# Output of a DFT surrogate for materials that may not exist

We ran ML-r²SCAN on a neutral Sb vacancy in SbMoO4 [Cmcm] (Sb-rich) and found that its formation energy is 2.59 eV.
When the neutral point defect V<sub>N</sub> in Ge<sub>2</sub>ON<sub>2</sub> [Cmc2<sub>1</sub>] (N-rich) is calculated with ML-r²SCAN, the formation energy is 3.23 eV.